| Formula | Space group | System | Theory | Remark | Result |
|---|---|---|---|---|---|
| a-SiO<sub>2</sub>/a-HfO<sub>2</sub> (oxide layer: 50% Dy + 50% Na) | - | - | ML-r²SCAN | a learned potential made the glass; this method failed a lab check; the HfO2 is largely crystalline | shift in threshold voltage -1.08 V |
| interface between Al<sub>3</sub>Au and a-ZrO<sub>2</sub> | - | - | ML-r²SCAN | a learned potential made the glass | unrelaxed W<sub>sep</sub> 2.2 J m⁻² |
| a-Ge–Si–Te–Se (20 at.% Ge, 6 at.% Si, 44 at.% Te and 30 at.% Se) | - | - | ML-r²SCAN with HSE06's shift | a learned potential made the glass; this method failed a lab check | predicted Tauc gap 0.9 eV |
| La<sub>3</sub>GdO<sub>4</sub>Cl<sub>4</sub> | Pmm2, #25 | neutral missing oxygen atom, μ_O at the O-rich limit | ML-r²SCAN | - | formation enthalpy 6.7 eV |
| a-Si–As–Sb–Se (23 at.% Si, 27 at.% As, 19 at.% Sb and 31 at.% Se) | - | - | ML-r²SCAN+D3 | a learned potential made the glass | energy of formation (E<sub>form</sub>) -0.1 eV/atom |
| a-Ga–Te (55 at.% Ga and 45 at.% Te) | - | - | ML-r²SCAN+D3 | a learned potential made the glass | predicted band gap excluding tail states 1.4 eV |
| Ag<sub>5</sub>AuSb | P4/mmm, #123 | (001) surface | ML-r²SCAN | - | workfunction 4.6 eV |
| a-Ge–Si–Se–S (6 at.% Ge, 35 at.% Si, 42 at.% Se and 17 at.% S) | - | - | ML-r²SCAN | a learned potential made the glass | static relative permittivity 7.0 |
| a-Y<sub>0.54</sub>Ti<sub>0.28</sub>Al<sub>0.18</sub>O<sub>x</sub> | - | - | ML-r²SCAN with HSE06's shift | a learned potential made the glass; this method failed a lab check | predicted Tauc gap 4.6 eV |
| TiAg<sub>3</sub>As<sub>5</sub> | P1, #1 | - | ML-r²SCAN+rVV10 | - | ΔH<sub>f</sub> -0.1 eV/atom |
| CuP<sub>5</sub>O<sub>14</sub> | P2<sub>1</sub>/c, #14 | - | ML-r²SCAN+U | - | hole effective mass 12 m_0 |
| ThP(100) grown on NdS(100) | - | - | ML-r²SCAN+rVV10 | this method failed a lab check | ideal work of separation (W<sub>sep</sub>) 1.1 J m⁻² |
| amorphous Si83Sc7Ti7Ta3 oxynitride with 37% N | - | - | ML-HSE06 | a learned potential made the glass | predicted E<sub>gap</sub> (incl. tail states) 3.3 eV |
| a-Sr<sub>0.44</sub>Hf<sub>0.25</sub>B<sub>0.16</sub>Al<sub>0.15</sub>O<sub>x</sub> | - | - | ML-r²SCAN+rVV10 | a learned potential made the glass | density ρ 5.2 g/cm^3 |
| Pt<sub>3</sub>S<sub>4</sub> | R-3m, #166 | (0001) surface | ML-RPBE | - | RPBE adsorption energy of OOH 4.4 eV |
| CdS<sub>0.625</sub>Se<sub>0.375</sub>/Hg<sub>0.375</sub>Cd<sub>0.625</sub>S heterojunction on a (001) MgS<sub>0.1875</sub>Se<sub>0.8125</sub> substrate | - | - | ML-HSE06 + spin-orbit coupling | this method failed a lab check | valence-band offset (CdS<sub>0.625</sub>Se<sub>0.375</sub> minus Hg<sub>0.375</sub>Cd<sub>0.625</sub>S) 0.0 eV |